Neural-network predictions for real and hypothetical materials:

compound; functional; remark; result
Fd-3m Ge(100) on P21/c As2S3(010); ML-r²SCAN+rVV10 with HSE06 band edges; -; VBO (Ge − As₂S₃) 1.70 eV
tetragonal LuVO₄(110)/cubic Si(110), fit 4; ML-r²SCAN+rVV10 with HSE06 band edges; -; VBO (LuVO₄ − Si) -3.63 eV
cubic LiBr(100)/rock-salt MgO(100); ML-r²SCAN+rVV10 with HSE06 band edges; -; VBO (LiBr − MgO) -0.34 eV
I4/mmm OsAl2(001) on F-43m AgI(100); ML-r²SCAN+rVV10 with HSE06 band edges; -; VBO (OsAl₂ − AgI) 0.91 eV
TiO₂(100) [P4₂/mnm]/monoclinic TaON(100); ML-r²SCAN+rVV10 with HSE06 band edges; -; VBO (TiO₂ − TaON) -0.66 eV
Pca21 ZrO2(100) on C2/c SrAl4O7(001); ML-r²SCAN+rVV10 with HSE06 band edges; -; VBO (ZrO₂ − SrAl₄O₇) -0.46 eV
rock-salt MgO(100)/tetragonal CuInS₂(101); ML-r²SCAN+rVV10 with HSE06 band edges; -; VBO (MgO − CuInS₂) -1.18 eV
Fm-3m MgS(100) on Amm2 BaTiO3(010), fit 3; ML-r²SCAN+rVV10 with HSE06 band edges; -; VBO (MgS − BaTiO₃) 2.02 eV
perovskite YCrO₃(100)/orthorhombic SrH₂(001); ML-r²SCAN+rVV10 with HSE06 band edges; -; VBO (YCrO₃ − SrH₂) -0.18 eV
tetragonal ZnSiAs₂(101)/cubic BN(100); ML-r²SCAN+rVV10 with HSE06 band edges; -; VBO (ZnSiAs₂ − BN) 1.69 eV
orthorhombic ScAlN₂(010) [wurtzite (10-10)]/cubic GaAs(100), fit 2; ML-r²SCAN+rVV10 with HSE06 band edges; -; VBO (ScAlN₂ − GaAs) -1.93 eV
tetragonal AgTaF₆(001)/orthorhombic CaBr₂(010); ML-r²SCAN+rVV10 with HSE06 band edges; -; VBO (AgTaF₆ − CaBr₂) -1.40 eV
cubic Sc₄C₃(100)/tetragonal AgAuF₄(100); ML-r²SCAN+rVV10 with HSE06 band edges; -; VBO (Sc₄C₃ − AgAuF₄) 1.76 eV
orthorhombic CaSO₄(100)/zircon-type TbPO₄(100); ML-r²SCAN+rVV10 with HSE06 band edges; 4f levels left out; VBO (CaSO₄ − TbPO₄) -0.19 eV
monoclinic Y₂SiO₅(101̄)/orthorhombic InS(010); ML-r²SCAN+rVV10 with HSE06 band edges; -; VBO (Y₂SiO₅ − InS) -2.45 eV
orthorhombic GeS(001)/hexagonal GdInO₃(101̄0); ML-r²SCAN+rVV10 with HSE06 band edges; 4f levels left out; VBO (GeS − GdInO₃) 2.51 eV
trigonal MgI₂(0001)/tetragonal MgAs₄(101); ML-r²SCAN+rVV10 with HSE06 band edges; -; VBO (MgI₂ − MgAs₄) -2.18 eV
monoclinic Nb₂O₅(100)/tetragonal XeF₂(101); ML-r²SCAN+rVV10 with HSE06 band edges; -; VBO (Nb₂O₅ − XeF₂) 0.40 eV
tetragonal BiOI(001)/C-type Gd₂O₃(110), fit 2; ML-r²SCAN+rVV10 with HSE06 band edges; 4f levels left out; VBO (BiOI − Gd₂O₃) -0.92 eV
trigonal HfS₂(0001)/cubic MgAl₂O₄(100), fit 2; ML-r²SCAN+rVV10 with HSE06 band edges; -; VBO (HfS₂ − MgAl₂O₄) 2.85 eV
P63/mmc MoTe2(0001) on P42/mmc PtS(110), fit 2; ML-r²SCAN+rVV10 with HSE06 band edges; -; VBO (MoTe₂ − PtS) 0.10 eV
hexagonal SrP(101̄0)/tetragonal PdS(001); ML-r²SCAN+rVV10 with HSE06 band edges; -; VBO (SrP − PdS) 0.57 eV
rhombohedral ZnPtF₆(011̄2)/cubic GaAs(100); ML-r²SCAN+rVV10 with HSE06 band edges; -; VBO (ZnPtF₆ − GaAs) -3.29 eV
hexagonal InN(101̄0)/rhombohedral AlF₃(011̄2); ML-r²SCAN+rVV10 with HSE06 band edges; -; VBO (InN − AlF₃) 5.69 eV
orthorhombic PtO₂(010)/trigonal BaMg₂P₂(0001); ML-r²SCAN+rVV10 with HSE06 band edges; -; VBO (PtO₂ − BaMg₂P₂) -0.39 eV
orthorhombic CsCuO(110)/cubic AlSb(110), fit 2; ML-r²SCAN+rVV10 with HSE06 band edges; -; VBO (CsCuO − AlSb) 0.54 eV
tetragonal HfO₂(001)/hexagonal Na₃P(0001); ML-r²SCAN+rVV10 with HSE06 band edges; -; VBO (HfO₂ − Na₃P) -4.73 eV
sillenite Bi₁₂GeO₂₀(110)/orthorhombic PtF₄(010); ML-r²SCAN+rVV10 with HSE06 band edges; -; VBO (Bi₁₂GeO₂₀ − PtF₄) 1.40 eV
trigonal BaSb₂O₆(101̄1)/orthorhombic SrZrO₃(001); ML-r²SCAN+rVV10 with HSE06 band edges; -; VBO (BaSb₂O₆ − SrZrO₃) -0.89 eV
β-In₂S₃(001)/C-type Ho₂O₃(100); ML-r²SCAN+rVV10 with HSE06 band edges; 4f levels left out; VBO (In₂S₃ − Ho₂O₃) 1.22 eV
GaSe(0001) [P6₃/mmc]/rhombohedral Bi₂Te₃(0001); ML-r²SCAN+rVV10 with HSE06 band edges; -; VBO (GaSe − Bi₂Te₃) -0.08 eV
hexagonal GaS(0001)/tetragonal SrTiN₂(001), fit 2; ML-r²SCAN+rVV10 with HSE06 band edges; -; VBO (GaS − SrTiN₂) -1.76 eV